formula, space group, theory, result
LaCu2Ge, P4mm, ML-r²SCAN, ħω_p 4.0 eV
Al2Sn, P63/mmc, "ML-r²SCAN, from the Fermi surface", mean plasma energy ħω_p 9.4 eV
Yb3Au8Zn3, Immm, ML-r²SCAN, ħω_p 3.7 eV
CaMg7InAu3, Pmmm, ML-r²SCAN, ħω_p 5.0 eV